Estimated by a model fitted to DFT

Formula, Space group, Case, Theory, Remark, Result
β-gallium oxide, "C2/m, #12", tin–chromium defect pair (Sn_{Ga}–Cr_{i}), estimated HSE, shallow levels aren't counted, transition level above valence band (+3/+2) 2.38 eV
4H-silicon carbide, -, palladium–lithium defect pair (Pd_{C}–Li_{i}), ML-estimated HSE, shallow levels aren't counted, transition level above valence band (+2/+1) 0.71 eV
anatase (titanium dioxide), -, niobium–zinc defect pair (Nb_{Ti}–Zn_{Ti}), ML-predicted HSE, shallow levels aren't counted, transition level above valence band (+2/+1) 0.62 eV
beta-silicon nitride, -, scandium–tin defect pair (Sc_{Si}–Sn_{Si}), surrogate HSE, shallow levels aren't counted, transition level above valence band (0/-1) 0.67 eV
sapphire (alumina), -, boron–lanthanum defect pair (B_{Al}–La_{Al}), ML-predicted HSE, shallow levels aren't counted, transition level above valence band (0/-2) 7.16 eV
silicon, -, silver–selenium defect pair (Ag_{Si}–Se_{Si}), estimated HSE, shallow levels aren't counted, transition level above valence band (0/-1) 0.96 eV
tungstenite (tungsten disulfide), "P63/mmc, #194", selenium–nickel defect pair (Se_{S}–Ni_{i}), ML-estimated HSE, shallow levels aren't counted, transition level above valence band (+1/0) 0.62 eV
indium phosphide, -, aluminum–manganese defect pair (Al_{In}–Mn_{i}), ML-HSE, shallow levels aren't counted, transition level above valence band (+2/+1) 0.48 eV
baddeleyite-type hafnium oxide, -, iron–oxygen defect pair (Fe_{Hf}–O_{i}), estimated HSE, shallow levels aren't counted, transition level above valence band (0/-1) 1.45 eV
cubic scandium oxide, "Ia-3, #206", silicon–chlorine defect pair (Si_{Sc}–Cl_{i}), ML-HSE, shallow levels aren't counted, transition level above valence band (+3/+2) 0.24 eV
IGZO, "P2/m, #10", "tungsten–nitrogen defect pair (W_{Zn}–N_{i}), alloy in an ordered configuration", ML-HSE, shallow levels aren't counted, transition level above valence band (+5/+3) 0.31 eV
rhombohedral perovskite lanthanum aluminate, -, bromine–titanium defect pair (Br_{O}–Ti_{Al}), ML-predicted HSE, shallow levels aren't counted, transition level above valence band (+2/+1) 3.79 eV
α-quartz germanium dioxide, "P3121, #152", sulfur–sulfur defect pair (S_{O}–S_{O}), ML-estimated HSE, shallow levels aren't counted, transition level above valence band (+2/+1) 2.11 eV
aluminum nitride, -, calcium–indium defect pair (Ca_{Al}–In_{Al}), surrogate HSE, shallow levels aren't counted, transition level above valence band (+1/0) 0.49 eV
hafnon (hafnium silicate), -, lanthanum–hydrogen defect pair (La_{Hf}–H_{i}), ML-predicted HSE, shallow levels aren't counted, transition level above valence band (+1/0) 0.18 eV
tetragonal rutile tin dioxide, -, silicon–vacancy defect pair (Si_{Sn}–V_{O}), ML-HSE, shallow levels aren't counted, transition level above valence band (+2/+1) 2.79 eV